Approximate values from a learned model for real and hypothetical materials (not first-principles results).

Task: estimate the ML-r2SCAN result for a neutral Ni vacancy in Co2NiTi3O in Fd-3m (Ni-rich limit).
Answer: E_f 2.1 eV

Task: estimate the ML-r2SCAN result for PbNi5Y12 in P-3m1.
Answer: bulk modulus 56 GPa